Provenance: each value below was estimated by a machine-learned model emulating the named method, and none was calculated or measured. Some random noise has been added.

Surrogate r²SCAN predicts the work of separation for In (101)/Hf-terminated HfB₂ (0001) with an amount of sulfur equivalent to 0.62 ML between film and substrate (remark: not checked against measurements) to be about 0.8 J/m^2.
In the case of the interface between Ag (001) and Mo₂C (111) containing chlorine at a dose of 5.1e14 cm^-2 (remark: this method has passed no lab check, and failed one on pairs that react), the work of separation (relaxed, with the impurity staying on whichever surface gives the lower energy) from surrogate r2SCAN+rVV10 is 0.6 J/m^2.
In the case of a film of Cd (0001) on CaO (110) with zirconium at 0.40 monolayer coverage at the interface (remark: this method failed a lab check: a work of adhesion's change between two substrates), the relaxed work of separation (cost per unit area of detaching the film, with the impurity on the more favourable face) from surrogate r2SCAN+rVV10 is 2.2 J/m^2.
Estimated relaxed work of adhesion for an interface holding sulfur at an areal density of 7.4 nm^-2 between Cu₃Au (111) and VB (101) (remark: not checked against measurements) (surrogate r²SCAN): 0.7 J/m^2.
Our surrogate r²SCAN estimate of the work of adhesion (energy per area to part the interface into relaxed surfaces, leaving the impurity where the energy is lower) for a film of NiAl (110) on CoSi₂ (111) with chlorine at a dose of 7.2e14 cm^-2 at the interface (remark: not checked against measurements) is 0.1 J/m^2.
In the case of Tl (0001) on baddeleyite-structured ZrO₂ (1̄11) with 1.4e15 chlorine atoms per square centimetre where the two meet (remark: not checked against measurements), the relaxed separation energy per unit area from surrogate r²SCAN is about 0.02 J/m^2.
As for the Mo (110)/C-terminated W₂C (110) boundary decorated with 11.3 atoms of chlorine per square nanometre (remark: not checked against measurements), the work of separation (relaxed separated slabs minus the joined interface, per unit area, with the impurity on its preferred side) with surrogate r²SCAN comes out at 0.8 J/m^2.
